Estimates from a network trained on simulations for materials that may not exist

ML-DFT-r2SCAN run on Ru3Te8 (R-3), (11-20) surface finished: γ_surf = 0.69 J/m2
ML-r2SCAN with HSE06 band edges run on La9In2GaNi3S21 (P6_3), Ni-on-La antisite, in the growth regime where the defect forms most readily (remark: further charges may be stable) finished: formation energy ΔE_f with the Fermi level at the center of the bandgap = 1.55 eV
ML-DFT-r2SCAN run on Y5Cr2C7 (Cmmm) finished: bulk elastic modulus = 125 GPa
ML-r2SCAN with HSE06 band edges run on HgGeO3 (R-3), F-for-O substitution (remark: further charges may be stable) finished: charge-state transition level (0/+1) referenced to the VBM = 1.94 eV
ML-DFT-r2SCAN run on In2PdO4(001) surface (I4/m) finished: γ_surf = 1.10 J/m2
ML-DFT-r2SCAN run on CsK5Mg6F18 (P3m1) finished: isotope-pure κ_ph at T = 300 K, averaged over directions (BTE, r2SCAN) = 2.41 W m⁻¹ K⁻¹
ML-DFT-r2SCAN run on NiPa4N2S4 (P2/m) finished: shear modulus G = 56 GPa
ML-r2SCAN+rVV10 with HSE06 band edges run on TiC(100) [Fm-3m] contact to Cu2MgSiS4(110) [Pmn2_1] (remark: this method failed a lab check) finished: barrier height Φ_Bn = 2.18 eV
ML-r2SCAN+rVV10 with HSE06 band edges run on La3TaO7(110) [Cmcm]/TlInS2(0001) [P6_3/mmc] interface finished: E_v(La3TaO7) - E_v(TlInS2) = -1.85 eV
ML-DFT-r2SCAN run on Ta3Sb on top of a-ZrO2 (remark: a learned potential made the glass; this method failed a lab check) finished: effective work function (EWF) = 4.14 eV
ML-r2SCAN+rVV10 run on monolayer ZrNCl on Cd(0001) finished: unrelaxed work of separation W_sep = 0.36 J/m2
ML-DFT-HSE06 run on Sr8Si7GeO24(010) surface (Pmmn), from the bulk band edges finished: ionisation energy = 5.90 eV